Machine-learned estimates follow: all values approximate what the named method would give, and none is a calculation or measurement. Some random noise has been added.

This section concerns the (Nb_Ga + As_P) complex in zinc-blende GaP, whose binding energy (positive if they attract) (between neutral defects) in estimated HSE06 is 0.5 eV.
When the Zr-Co pair (Zr<sub>C</sub>–Co<sub>C</sub>) in cubic diamond (carbon) is treated with estimated HSE06, the binding energy E<sub>b</sub> (neutral defects, positive means attraction) is 1.79 eV.
The table lists the estimated HSE06 defect-pair binding energy for P at a site normally held by Mo and an adsorbed Na atom in adjacent positions in the ML molybdenum ditelluride lattice (remark: all defects neutral) as 1.6 eV.
According to estimated HSE06, the binding energy (positive if they attract) (between neutral defects) for the Mg_B-P_B complex in h-boron nitride equals about 5.0 eV.
The estimated HSE06 result for the E$_b$ (> 0 is attractive) for neutral defects of a defect pair of a vacant oxygen site and a carbon-for-hafnium substitution in monoclinic hafnium(IV) oxide is about 0.5 eV.
What does estimated HSE06 give for the association energy (positive if bound) for neutral defects of a complex of an interstitial gold atom and an interstitial tungsten atom in C (carbon) (Fd-3m, #227)? about 3.29 eV.
The estimated HSE06 binding energy (positive if they attract) (between neutral defects) for interstitial Li next to interstitial Nb in α-Al2O3 (R-3c) is about 0.1 eV.
We report the estimated HSE06 complex binding energy (sum of the two neutral formation energies minus that of the neutral pair) for an extra B atom on the monolayer with one Be atom in place of a host W atom as its nearest neighbour in ML tungsten diselenide as about 3.2 eV.
The estimated HSE06 value of the pair binding energy (isolated defects minus complex) for neutral defects for a H dopant on an O site next to an O interstitial in tetragonal strontium titanium oxide (I4/mcm) is about 3.2 eV.
Note that the estimated HSE06 binding energy E_b (positive means attraction) for neutral pair from neutral constituents for a pair made of Li on the Ga site and Sc on the Ga site in GaAs (gallium arsenide) is 0.8 eV.
For a system consisting of Sn_{Zr}-Vac_{Zr} in monoclinic ZrO₂ (P2₁/c, no. 14), the estimated HSE06 binding energy (> 0 is attractive) for neutral pair from neutral constituents is -0.3 eV.
Next is a Mo substitutional on Ge complexed with a Ti interstitial defect in α-quartz germanium oxide, where estimated HSE06 puts the binding energy (neutral defects, positive if bound) at about 2.5 eV.
